This document contains no calculations or measurements, only machine-learned estimates of what each named method would give. Some random noise has been added.

In ML-r2SCAN+rVV10, the interfacial work of separation (both surfaces relaxed, impurity retained by the one that binds it more strongly) associated with an overlayer of Sn(100) on OsB₂(210) with 4.2 atoms of fluorine per square nanometre at the buried interface (remark: this method has passed no lab check, and failed one on pairs that react) is about 1.22 J m-2.
Within ML-DFT (r2SCAN), the relaxed adhesion energy (work per area to split the interface, minimized over which surface keeps the impurity) for Cr(110) on MgO(001) with 8.8 atoms of oxygen per square nanometre trapped beneath the film (remark: not checked against measurements) comes to 0.7 J m-2.
Next is an interface holding aluminum at an areal density of 9.2 nm^-2 between Cr(110) and baddeleyite-type HfO₂(1̄11) (remark: not checked against measurements), where ML-DFT (r2SCAN) puts the relaxed separation work at 1.1 J m-2.
With exchange and correlation described by ML-hybrid DFT (HSE06), the E_bind (positive means attraction) for neutral defects for a Se-for-F substitution paired with an interstitial C atom in cubic calcium fluoride is about 2.60 eV.
In the ML-r2SCAN+rVV10 description of Ni(111) in contact with baddeleyite-type HfO₂(001) across an interface containing oxygen at an areal density of 11.4 nm^-2 (remark: this method failed a lab check: a work of adhesion's change between two substrates), the separation energy per unit area (after relaxation, impurity kept on the side that minimizes the energy) is about 0.7 J m-2.
[ML-r2SCAN+rVV10] The relaxed work of adhesion for Ag(111) on Ti-terminated Ti₅Si₃(101̄1) with 0.65 ML of chromium where the two meet (remark: this method has passed no lab check, and failed one on pairs that react) is 2.5 J m-2.
For C on Si's site next to Li on Si's site in zinc-blende SiGe (F-43m, an ordered alloy), the binding energy (neutral pair from neutral constituents, positive if bound) expected from ML-hybrid DFT (HSE06) is about 0.21 eV.
Note that the ML-hybrid DFT (HSE06) E$_b$ (neutral pair from neutral constituents, isolated defects minus complex) for the complex formed by a substitutional Sb impurity at the In site and N at an interstitial site in InP (indium phosphide) is 1.9 eV.
Applied to Ga(010) on Ta-terminated tungsten carbide-type TaN(101̄1) with a sheet density of 3.7e14 chlorine atoms per cm² trapped beneath the film (remark: this method has passed no lab check, and failed one on pairs that react), ML-r2SCAN+rVV10 gives the relaxed adhesion energy (work per area to split the interface, minimized over which surface keeps the impurity) as 1.60 J m-2.
Our ML-hybrid DFT (HSE06) estimate of the binding energy (positive if they attract) (between neutral defects) for the Zr-Ru pair (Zr$_\text{i}$–Ru$_\text{i}$) in B3 aluminium arsenide is 1.7 eV.
